Estimates, from a fitted model

# ML-estimated fundamental band gap [eV]; ML-estimated thermal conductivity λ [W/(m K)]; ML-estimated bulk modulus B [GPa]; ML-estimated modulus of rigidity [GPa]; ML-estimated Young's modulus [GPa]
Pb0.2Cu0.8NbN2 1.1, 4.82, 186, 81, 210
OV0.3P2.7 1.2, 7.2, 36.9, 26.6, 65
KP0.1Sb0.9 0.9, 0.78, 16.3, 7.9, 20
La2Co0.9Fe0.1GaO6 (R-3, #148) 1.6, 3.69, 176, 73, 190
K3.2Tl0.8Hf3S14 2.3, 1.12, 28.7, 15.9, 40
Pr1 Rb1 Te3 Zn1 1.7, 0.80, 20.6, 12.5, 31
S4 Se1 Tb2 1.7, 1.57, 63, 32.7, 80
Ca0.9Cs0.1PSe3 2.7, 1.04, 30.5, 14.9, 38
Al1 Ba2 O6 Re1 1.1, 3.92, 170, 82, 210
Al1 P1 Te1 Zn1 2.2, 8.6, 68, 35.2, 90
Ru0.25Ir0.75S1.92 0.74, 9.4, 153, 57, 150
K2 Li2 O16 Si6 Ti1 4.5, 2.29, 64, 40.5, 100
In0.9Ga0.1P 1.5, 16.4, 70, 34.7, 90
Ag6 Cl1 O5 P1 2.2, 0.73, 71, 15.1, 40
C6 Cl11 O6 Tc3 2.5, 2.15, 8.7, 5.5, 14
H2PtC4Br2N4 3.0, 2.12, 10.9, 6.2, 16
Cs0.96Rb0.04Tl0.9Cl3 2.5, 0.481, 17.4, 7.4, 19
Si0.85Sn0.15O2 6.3, 4.01, 60, 44.7, 100
MoS1.76Se0.24 (P6_3/mmc, #194) 1.8, 38.0, 56, 40.1, 100
Sr5Cu2O8 1.4, 3.34, 107, 54, 140
AgFe0.27Al0.73Te2 1.2, 0.90, 39.2, 15.1, 40
Cu1 O1 S1 V1 (P4/nmm, #129) 0.80, 2.35, 121, 50, 130
Ba0.6Pb0.4Bi2Se4 0.48, 0.55, 42.5, 20.4, 51
Co2S3 0.52, 7.7, 104, 60, 150
Li0.45Tl0.75In0.25Ag0.5Te2 0.48, 0.391, 26.6, 10.7, 28
Gd4 In1 Na1 S8 2.6, 1.16, 68, 30.2, 75
Cd1 Cu3 S12 Ti4 0.42, 1.21, 94, 33.0, 90
PrV0.4Nb0.6O4 3.5, 2.70, 124, 48.2, 130
SrCe0.96Y0.04O2.925 3.9, 3.20, 111, 57, 150
Lu2 Na3 O12 Rb3 W2 4.1, 1.29, 63, 33.8, 90
Ca2CdSO6 5.0, 2.02, 87, 35.9, 90
P2 Pd2 Rb2 S10 Si1 2.0, 1.23, 17.5, 10.2, 26